Machine-learning estimates, not calculations

{"compound": "α-Al2O3", "system": "substitutional Fe on the Al site paired with Zn on the Al sublattice at nearest-neighbour distance", "method": "estimated HSE06", "equilibrium binding energy at mid-gap [eV]": 0.13}
{"compound": "monoclinic HfO2", "system": "Te_O-Zr_Hf pair", "method": "ML-HSE06", "fixed-charge binding energy for Te_O(-2) + Zr_Hf(0) → Te_O–Zr_Hf(-2) [eV]": 0.55}
{"compound": "diamond cubic Si", "space_group": "Fd-3m", "system": "extra Mn atom between lattice sites with Cu on the Si sublattice as its nearest neighbour", "method": "estimated HSE06", "binding energy (positive if they attract) (Cu_Si(-1) + Mn_i(+1) → Cu_Si–Mn_i(0)) [eV]": 2.04}
{"compound": "4H-SiC", "system": "As substitutional on Si adjacent to a vanadium substitutional on C", "method": "ML-HSE06 hybrid DFT", "binding energy for (As_Si–vanadium_C)^+2 formed from As_Si^+1 + vanadium_C^+1 (positive if bound) [eV]": 0.09}